Machine-learning estimates, not calculations

## film of Mg$_2$NF(001) [I4$_1$/amd] on IrP$_3$(100) [Im$\bar{3}$]
estimated r²SCAN+rVV10 results
work of separation: 1.57 J/m²

## P63/mmc Co(10-11) on Pm-3n Nb3Au(110)
estimated r²SCAN+rVV10 results
work of separation: 4.75 J/m²